Estimates, from a fitted model

# ML-estimated band gap [electron volts]; ML-estimated static dielectric constant; ML-estimated thermal conductivity [W/(m K)]; ML-estimated mean atomic volume [Å³]
Cu₁.₆₇Ag₀.₃₃ZnSnS₄ | 1.5, 10.6, 2.4, 20.4
Ca3Cu2O6 | 1.4, 14.4, 3.0, 12.28
Co₂.₄Zn₀.₆P₂O₈ | 3.8, 8.0, 2.9, 11.09
BeSnAs₂ | 1.2, 12.9, 11, 21.8
BaGe₂.₈Si₁.₂O₉ | 5.5, 8.4, 2.6, 13.48
AgBiSe₀.₄₅S₀.₅₅O | 1.2, 99, 0.52, 18.42
GaAs₀.₅₉Sb₀.₄₁ | 0.79, 14.7, 12, 24.9
Al0.64In0.13Ga0.23Sb | 1.2, 13.5, 6.4, 29.4
Cu₀.₀₁₆Ni₀.₉₈₄O | 3.7, 12.3, 25, 9.06
Hg₆PSe₂.₅S₂.₅Cl [#216] | 1.7, 20.1, 0.33, 25.7
GeB₃SbTe₇ | 0.9, 22.1, 1.3, 27.3
RbTbAg9P3Se14 | 1.7, 11.8, 0.23, 24.8
K2AgIBr2 | 3.4, 7.0, 0.41, 33.9
CrSeBr [#59] | 1.3, 9.8, 4.2, 23.6
CrGaSO₆ | 3.4, 7.8, 4.5, 11.72
La₀.₉₅Cl₀.₀₅F₃ | 8.3, 12.6, 2.9, 13.99
K0.08Na0.92BiS2 | 1.0, 51, 0.9, 24.2
Ba₀.₃Mg₀.₇Si₂ | 0.75, 19.5, 7.1, 21.5
LaCo₂BiO₆ | 0.9, 30.2, 3.0, 11.72
Ba3ZnN2S | 1.4, 28.0, 1.1, 25.1
RbLa2Ag3O5 | 3.0, 12.5, 1.7, 19.26
NdYbO₃ [#62] | 3.9, 23.4, 3.1, 14.10
Sc2TeO6 | 4.3, 15.9, 13, 11.59
Ba₂NiMoS₆ | 0.58, 18.8, 0.78, 22.2
HIO4 | 3.5, 6.6, 2.8, 12.80
Cu₃Se₂Br₂O₆ [#2] | 2.2, 7.8, 2.2, 16.41
Er₂Yb₂Lu₂Si₅.₈₂V₀.₁₈O₂₁ | 4.0, 9.3, 4.1, 12.60
Ge₀.₉Si₀.₁C | 2.6, 10.1, 130, 11.98
K₀.₉₅Ag₀.₀₅BS₄Cl₄O₁₂ | 4.0, 4.25, 1.7, 17.84
Tl2BaSiP4 | 1.3, 18.1, 1.6, 25.0
EuW₂SbO₉ | 3.3, 17.0, 2.3, 13.81
Mg₂CdO₃ | 4.4, 13.3, 6.3, 10.63